Estimates for ideal, clean interfaces

crystal & theory & remark & work of separation W_sep [J m⁻²] \\
\hline
I4/mmm Pt2Si(112) on P4/nmm SrHBr(001) & surrogate r2SCAN+rVV10 & this method failed a lab check: work of separation & 0.4 \\